Machine-learning estimates, not calculations

monoclinic Nb6C5(11-1)/trigonal tantalum hemicarbide (0001) stack; surrogate r2SCAN+rVV10; work of separation (WoS): 4.25 J/m^2
Fd-3m LaNi2(111) on F-43m AgI(111)B; surrogate r2SCAN+rVV10 (remark: this method failed a lab check: work of separation); work of separation (WoS): 1.6 J/m^2
cubic LaRu2(111)/tetragonal dinickel boride (110) stack; surrogate r2SCAN+rVV10; work of separation (WoS): 3.25 J/m^2
Pu2C3-type yttrium sesquicarbide (100)/tetragonal lithium hydroxide (001) stack; surrogate r2SCAN+rVV10 (remark: this method failed a lab check: work of separation); work of separation (WoS): 1.06 J/m^2
tin(100) on top of zirconia(111) (baddeleyite type); surrogate r2SCAN+rVV10 (remark: this method failed a lab check: a work of adhesion's change between two substrates); interfacial cleavage energy: 0.46 J/m^2
rhombohedral thallium antimony telluride (0001)/cubic lead telluride (111) stack; surrogate r2SCAN+rVV10; work of separation (WoS): 0.73 J/m^2
magnesium(0001) on top of rock salt-type tantalum carbide (110); surrogate r2SCAN+rVV10 (remark: this method has passed no lab check, and failed one on pairs that react); interfacial cleavage energy: 3.01 J/m^2
CaCu5-type ThIr5(11-21)/face-centered cubic gold(111) stack; surrogate r2SCAN+rVV10; work of separation (WoS): 2.97 J/m^2